Estimated by a model fitted to DFT

With ML-r2SCAN+rVV10, we obtain for cubic CoGa (110) with a rock-salt ThSe (100) overlayer a work of separation of 2.44 J/m².
Calculations on Pm-3m LaZn(100) on P63/mmc MoS2(0001) with ML-r2SCAN+rVV10 (remark: this method failed a lab check: work of separation) yield a work of separation of 1.43 J/m².
Calculations on CuZn(110) on BN(110) (zinc blende structure) with ML-r2SCAN+rVV10 (remark: this method failed its lab check) yield a work of separation of 1.07 J/m².
Calculations on hexagonal PtSb (101̄1) with an orthorhombic NiSi (001) overlayer with ML-r2SCAN+rVV10 yield a work of separation of 2.61 J/m².
With ML-r2SCAN+rVV10, we obtain for B2 TiRe (100) with an orthorhombic Ag₃Sn (001) overlayer a work of separation of 3.56 J/m².
Calculations on fcc Au (100) with a hexagonal LaZn₅ (0001) overlayer with ML-r2SCAN+rVV10 yield a work of separation of 2.98 J/m².
With ML-r2SCAN+rVV10, we obtain for Fm-3m Al(111) on I41/amd Sn(110) a work of separation of 1.29 J/m².
With ML-r2SCAN+rVV10, we obtain for tetragonal Zr₃Si (100) with a C15 HfMo₂ (100) overlayer a work of separation of 4.5 J/m².
Calculations on Cmcm ScGe(111) on Cmcm Ta3N5(110) with ML-r2SCAN+rVV10 (remark: this method failed a lab check: work of separation) yield a work of separation of 1.49 J/m².
With ML-r2SCAN+rVV10, we obtain for Pnma YCuS2(100) on Pm-3m CsBr(100) a work of separation of 0.66 J/m².
Calculations on monoclinic Y₂GeO₅ (101̄) with an orthorhombic Ba₂ZnAs₂ (010) overlayer with ML-r2SCAN+rVV10 yield a work of separation of 1.12 J/m².
Calculations on cubic CdF₂ (111) with an orthorhombic Ni₃B (010) overlayer with ML-r2SCAN+rVV10 (remark: this method failed a lab check: work of separation) yield a work of separation of 1.32 J/m².
With ML-r2SCAN+rVV10, we obtain for rhombohedral BiFeO₃ (112̄0) with a monoclinic Pd₅B₂ (201) overlayer (remark: this method failed a lab check: work of separation) a work of separation of 1.79 J/m².
Calculations on the Cu (001)/BaO (110) interface with ML-r2SCAN+rVV10 (remark: this method failed a lab check: a work of adhesion's change between two substrates) yield a work of separation of 1.1 J/m².
Calculations on tetragonal MoO₂ (100) with a monoclinic Nb₆C₅ (021) overlayer with ML-r2SCAN+rVV10 yield a work of separation of 2.36 J/m².
With ML-r2SCAN+rVV10, we obtain for orthorhombic Ag₃PS₄ (100) with a chalcopyrite AgAlTe₂ (101) overlayer a work of separation of 0.83 J/m².
Calculations on the Au (001)/TiAl-terminated Ti₃AlC (001) interface with ML-r2SCAN+rVV10 (remark: this method has passed no lab check, and failed one on pairs that react) yield a work of separation of 3.18 J/m².
Calculations on Pb(001) on ScN(001) (rock salt structure) with ML-r2SCAN+rVV10 (remark: this method failed its lab check) yield a work of separation of 0.57 J/m².
With ML-r2SCAN+rVV10, we obtain for cubic Cu₃TaS₄ (100) with a cubic LuRh₂ (100) overlayer (remark: this method failed a lab check: work of separation) a work of separation of 2.12 J/m².
With ML-r2SCAN+rVV10, we obtain for hexagonal LiPd (101̄1) with a WC-type MoP (101̄1) overlayer a work of separation of 2.59 J/m².
Calculations on phase III KNO₃ (112̄0) with a trigonal CaMg₂Bi₂ (0001) overlayer with ML-r2SCAN+rVV10 yield a work of separation of 0.58 J/m².
With ML-r2SCAN+rVV10, we obtain for rhombohedral Sb₂Te₃ (0001) with a tetragonal Dy₂O₂Te (101) overlayer a work of separation of 0.43 J/m².
With ML-r2SCAN+rVV10, we obtain for fcc Pt (100) with a B2 YAg (110) overlayer a work of separation of 4.59 J/m².
Calculations on δ-Ni₂Si (001) with a tetragonal Hf₅Te₄ (110) overlayer with ML-r2SCAN+rVV10 yield a work of separation of 2.15 J/m².